According to ML-r2SCAN+rVV10, Lu0.59Si0.21Se0.2 glass (remark: a learned potential made the glass) has a formation energy of -1.0 eV/atom. According to ML-r2SCAN+rVV10, La0.91P0.09O1.59 glass (remark: a learned potential made the glass) has a formation energy of -3.6 eV/atom. According to ML-r2SCAN+rVV10, silicon-carbon-hydrogen glass (81 at.% Si, 11 at.% C and 8 at.% H, 2.281 g/cm3) (remark: a learned potential made the glass) has a formation energy of 0.3 eV/atom. According to ML-r2SCAN+rVV10, amorphous Ti62Al38 oxide (remark: a learned potential made the glass) has a formation energy of -3.3 eV/atom. According to ML-r2SCAN+rVV10, amorphous Sn43In32Fe25 oxide (remark: a learned potential made the glass) has a formation energy of -1.8 eV/atom. According to ML-r2SCAN+rVV10, Sn0.58La0.22Zn0.11Ga0.09O1.73 glass (remark: a learned potential made the glass) has a formation energy of -2.2 eV/atom. At the ML-r2SCAN+rVV10 level, amorphous Sr57Sn24Ga19 oxide (remark: a learned potential made the glass) shows a formation energy of -2.5 eV/atom. According to ML-r2SCAN+rVV10, amorphous Si77H16N7 at 2.151 g/cm³ (remark: a learned potential made the glass) has a formation energy of 0.1 eV/atom. At the ML-r2SCAN+rVV10 level, amorphous As30Ge18S30Te22 (remark: a learned potential made the glass) shows a formation energy of 0.0 eV/atom. According to ML-r2SCAN+rVV10, amorphous Si46In34Ge20 oxide (remark: a learned potential made the glass) has a formation energy of -2.3 eV/atom. At the ML-r2SCAN+rVV10 level, Ge0.24Te0.63S0.13 glass (remark: a learned potential made the glass) shows a formation energy of 0.0 eV/atom. According to ML-r2SCAN+rVV10, Zr0.38Ta0.33Al0.29O2.02 glass (remark: a learned potential made the glass) has a formation energy of -3.3 eV/atom. According to ML-r2SCAN+rVV10, Fe0.46Si0.31N0.23 glass (2.576 g/cm3) (remark: a learned potential made the glass) has a formation energy of 0.0 eV/atom. At the ML-r2SCAN+rVV10 level, silicon bismuth oxynitride glass (Bi/(Si+Bi) = 0.33, N/(N+O) = 0.5) (remark: a learned potential made the glass) shows a formation energy of -1.6 eV/atom. At the ML-r2SCAN+rVV10 level, amorphous Zr70La30 oxynitride with 14% N (remark: a learned potential made the glass) shows a formation energy of -3.4 eV/atom. According to ML-r²SCAN, glassy Ta0.57Zr0.43 (remark: a learned potential made the glass) has a formation energy of 0.2 eV/atom. According to ML-r2SCAN+rVV10, K0.57Si0.43O1.15 glass (remark: a learned potential made the glass) has a formation energy of -2.7 eV/atom. According to ML-r2SCAN+rVV10, Bi0.47Zr0.44Nb0.09O1.81 glass (remark: a learned potential made the glass) has a formation energy of -2.6 eV/atom. According to ML-r2SCAN+rVV10, Ta0.46Bi0.27Al0.27O1.96 glass (remark: a learned potential made the glass) has a formation energy of -2.7 eV/atom. At the ML-r2SCAN+rVV10 level, Ta0.82Sr0.18O2.23 glass (remark: a learned potential made the glass) shows a formation energy of -3.1 eV/atom. At the ML-r2SCAN+rVV10 level, amorphous P61Ga39 oxide (remark: a learned potential made the glass) shows a formation energy of -2.3 eV/atom. At the ML-r2SCAN+rVV10 level, silicon strontium lutetium oxynitride glass (Sr/(Si+Sr+Lu) = 0.21, Lu/(Si+Sr+Lu) = 0.06, N/(N+O) = 0.35) (remark: a learned potential made the glass) shows a formation energy of -2.4 eV/atom. According to ML-r2SCAN+rVV10, Al0.38Zr0.33Ga0.29O1.67 glass (remark: a learned potential made the glass) has a formation energy of -3.0 eV/atom. According to ML-r2SCAN+rVV10, Si0.42Na0.3Zr0.28O1.55 glass (remark: a learned potential made the glass) has a formation energy of -3.0 eV/atom. According to ML-r2SCAN+rVV10, glassy Ta0.59W0.41 (1.743 g/cm3) (remark: a learned potential made the glass) has a formation energy of 0.3 eV/atom. At the ML-r2SCAN+rVV10 level, Ga0.44Ta0.39Zr0.17O1.97 glass (remark: a learned potential made the glass) shows a formation energy of -2.7 eV/atom. At the ML-r2SCAN+rVV10 level, Ge0.2Sb0.11Te0.23Se0.46 glass (remark: a learned potential made the glass) shows a formation energy of -0.1 eV/atom. At the ML-r2SCAN+rVV10 level, boron-carbon-hydrogen glass (37 at.% B, 41 at.% C and 22 at.% H, 1.773 g/cm3) (remark: a learned potential made the glass) shows a formation energy of 0.2 eV/atom. At the ML-r2SCAN+rVV10 level, amorphous Zn39Ge38Si15Ga8 oxide (remark: a learned potential made the glass) shows a formation energy of -1.9 eV/atom. At the ML-r2SCAN+rVV10 level, amorphous Ge38Se43Te19 (remark: a learned potential made the glass) shows a formation energy of -0.1 eV/atom. At the ML-r2SCAN+rVV10 level, amorphous Hf91Ti5Lu4 oxide (remark: a learned potential made the glass) shows a formation energy of -3.7 eV/atom. According to ML-r2SCAN+rVV10, a-Si-B-Li-O (cation ratio Si:B:Li = 50:39:11) (remark: a learned potential made the glass) has a formation energy of -2.8 eV/atom.